VTa9O25 (No. 82), fluorine on the oxygen site, in the growth regime where the defect forms most readily by ML-r2SCAN with HSE06 band edges (remark: further charges may be stable) → energy of defect formation with the Fermi level at the gap centre -0.87 eV
LaSi3TeP4Pd (Pnnm), interstitial Se by an ML model of the study of a defect (r2SCAN, against HSE06's band edges) (remark: further charges may be stable) → mid-gap defect formation energy in the most favourable chemical-potential limit 2.26 eV
Y2SiO5 (yttrium orthosilicate) (No. 15), phosphorus on the silicon site by an ML model of the study of a defect (r2SCAN, against HSE06's band edges, with one trapped carrier's self-interaction removed) (remark: further charges may be stable) → mid-gap defect formation energy in the most favourable chemical-potential limit -0.65 eV
GaCrBaF6 (No. 156), iron on the gallium site, in the growth regime where the defect forms most readily by ML-r2SCAN with HSE06 band edges (remark: further charges may be stable) → energy of defect formation with the Fermi level at the gap centre 0.80 eV